Compound; Space group; Method; Result
monoclinic NiCrCaSb2O8; P2_1; ML-r2SCAN+U shifted to the HSE06 gap; onset of direct absorption at 10 per μm 3.88 eV
cubic MgAlSb8Rh10; I-43m; ML-DFT-r2SCAN; Young's modulus 142 GPa